# Estimates from a network trained on simulations for real and hypothetical materials (not simulated directly)

Calculations on Ac8PTe4S3 (space group R-3m) with ML-DFT (r2SCAN) yield a shear modulus of 31.8 GPa. With ML-r2SCAN+U, we obtain for the (101̄) face of monoclinic As3 O8 Ta1 Zn1 (space group P2₁) an ionization energy of 6.44 eV. Calculations on Sn_Sb in orthorhombic Ba1 Cl1 O2 Sb1 (space group Cmcm) with ML-r2SCAN with HSE06 band edges (remark: further charges may be stable) yield a transition level above valence band (0/-1) of 1.48 eV. With ML-DFT (r2SCAN), we obtain for the (111) face of C15 ScNi₂ a work function of 3.44 eV. With ML-r2SCAN+rVV10, we obtain for monolayer WSSe (S side down) on Y(10-10) a unrelaxed work of separation of 2.60 J/m². Calculations on Hᵢ in monoclinic As4 S4 (space group P2₁/c) with an ML model of the study of a defect (r2SCAN+rVV10, against HSE06's band edges) (remark: further charges may be stable) yield a defect's formation energy in mid-gap, under the growth that favours it of 1.54 eV. With ML-r2SCAN+rVV10, we obtain for monoclinic K9 Mo6 Na2 O24 Rb1 (space group C2/c) an estimated band gap of 4.50 eV. Calculations on orthorhombic AgCu₂GaO₄ (silver copper gallium oxide) (space group Pmm2) with ML-DFT (r2SCAN) yield a bulk modulus of 127 GPa.